Surrogate-model predictions:

amorphous Ge<sub>0.72</sub>Ga<sub>0.24</sub>Zn<sub>0.04</sub>O<sub>1.84</sub>
functional: ML-r²SCAN+rVV10
remark: a learned potential made the glass
average cation coordination: 4.23